Formula, Space group, Theory, Result
Ba-Li-Cd-Ga compound BaLi₂Cd₂Ga, "P2/m, #10", ML-r2SCAN+D4, density 5.1 g/cm³
Tl2CaTa2O7, C2/m, ML-r2SCAN+rVV10 shifted to the HSE06 gap, refractive index at long wavelengths 2.2
Ca₇MgNi₄Ir₈Se₄, "I4/mmm, #139", ML-DFT (r2SCAN), plasmonic quality −ε1/ε2 at 633 nm 0.1
As₄NiC, "Pmc2₁, #26", ML-DFT (r2SCAN), density 6.1 g/cm³